Predictions of a model fitted to DFT for possibly hypothetical materials (not calculations).

[ML-r2SCAN+rVV10] LiInUCl₆ [P-1]: ΔEf = -1.88 eV atom⁻¹